Estimated by a model fitted to DFT

Crystal, Theory, Remark, Separation work [J/m2]
LuIr2(100)/LaSF(001) junction, ML-predicted r²SCAN+rVV10, this method failed a lab check: work of separation, 1.64